These calculated values have been blurred a little, so none is exact.

Turning to a tantalum-on-hafnium substitution adjacent to a hafnium vacancy defect in HZO (HfZrO$_4$) (Pc, compositionally ordered alloy) (remark: Ta_Hf–v_Hf(-5) may not be converged; v_Hf can rearrange into a lower defect), the approximate HSE binding energy (positive if they attract) (Ta_Hf(-1) + v_Hf(-4) → Ta_Hf–v_Hf(-5)) amounts to -0.21 eV.
We report the approximate HSE binding energy (positive if they attract) (Fermi level at the conduction band's bottom) for a cadmium-on-gallium substitution adjacent to a scandium-on-gallium substitution in α-gallium nitride as about -0.04 eV.
In the case of a zinc-on-aluminum substitution adjacent to a zinc-on-aluminum substitution in alpha-alumina (R$\bar{3}$c), the binding energy (positive if they attract) (Fermi level at the valence band's top) from approximate HSE is about 0.2 eV.
The binding energy (positive if they attract) (v_O(+2) + v_O(+2) → v_O–v_O(+4)) for an oxygen divacancy in anatase titanium dioxide, according to approximate r²SCAN, is -0.17 eV.
Method: approximate HSE; property: binding energy (positive if they attract) (Fermi level at the valence band's top); structure: a niobium-on-molybdenum substitution adjacent to an interstitial hydrogen atom in 2H-molybdenum disulfide; value: 0.58 eV.
For the binding energy (positive if they attract) (W_Hf(+2) + v_Zr(-1) → W_Hf–v_Zr(+1)) for a tungsten-on-hafnium substitution adjacent to a zirconium vacancy defect in HZO (HfZrO$_4$) (Pc, compositionally ordered alloy) (remark: the host may rearrange around W_Hf–v_Zr(+1); the host may rearrange around v_Zr(-1); v_Zr can rearrange into a lower defect; a level of W_Hf–v_Zr may be missing), the approximate PBE0 value is 0.99 eV.
Note on C on As's site next to interstitial H in zinc-blende AlAs (F-43m): binding energy (positive if they attract) (Fermi level at the conduction band's bottom) with approximate HSE is about -0.1 eV.
Using approximate HSE, we find that the binding energy (positive if they attract) (Cl_O(+3) + Sr_Zr(0) → Cl_O–Sr_Zr(+3)) for a chlorine-on-oxygen substitution adjacent to a strontium-on-zirconium substitution in monoclinic zirconia (remark: the host may rearrange around Cl_O(+3); the host may rearrange around Sr_Zr(0)) is about 0.88 eV.
The approximate HSE binding energy (positive if they attract) (Mg_In(-1) + O_P(+1) → Mg_In–O_P(0)) for a magnesium-on-indium substitution adjacent to an oxygen-on-phosphorus substitution in zinc-blende indium phosphide is about 1.22 eV.
Property: binding energy (positive if they attract) (Zn_Ga(0) + v_Ga(+1) → Zn_Ga–v_Ga(+1)); system: Zn on Ga's site next to a vacancy of Ga in beta-Ga2O3 (C2/m) (remark: Zn_Ga–v_Ga(+1) can rearrange into a lower defect; the host may rearrange around Zn_Ga–v_Ga(+1); Zn_Ga–v_Ga can rearrange into a lower defect; v_Ga(+1) can rearrange into a lower defect; the host may rearrange around v_Ga(+1); v_Ga can rearrange into a lower defect); approximate PBE0 value: about 0.8 eV.
Based on approximate r²SCAN, the binding energy (positive if they attract) (Mg_Ti(0) + Y_Ti(0) → Mg_Ti–Y_Ti(0)) for Mg on Ti's site next to Y on Ti's site in anatase TiO2 (I41/amd) (remark: the host may rearrange around Mg_Ti–Y_Ti(0)) is estimated at 1.00 eV.
The binding energy (positive if they attract) (Si_Al(+1) + Zr_Al(-1) → Si_Al–Zr_Al(0)) obtained with approximate r²SCAN for a silicon-on-aluminum substitution adjacent to a zirconium-on-aluminum substitution in wurtzite aluminum nitride is 0.81 eV.
We consider Mg on Hf's site next to Y on Hf's site in monoclinic HfO2 (P21/c) (remark: the host may rearrange around Mg_Hf–Y_Hf(+1); the host may rearrange around Mg_Hf(+1)), for which the approximate HSE binding energy (positive if they attract) (Mg_Hf(+1) + Y_Hf(0) → Mg_Hf–Y_Hf(+1)) is about 0.95 eV.
Property: binding energy (positive if they attract) (Be_C(-2) + N_C(+1) → Be_C–N_C(-1)); system: a beryllium substitutional adjacent to a nitrogen substitutional in cubic diamond (carbon); approximate r²SCAN value: 4.1 eV.
In approximate HSE, the binding energy (positive if they attract) (Si_C(0) + F_i(+1) → Si_C–F_i(+1)) associated with a silicon antisite on the carbon site adjacent to an interstitial fluorine atom in 4H-silicon carbide (P6$_3$mc) is about 1.61 eV.
Within approximate HSE, the binding energy (positive if they attract) (Hf_La(-1) + Hf_La(+1) → Hf_La–Hf_La(0)) for Hf on La's site next to Hf on La's site in hexagonal La2O3 (P-3m1) comes to 0.78 eV.
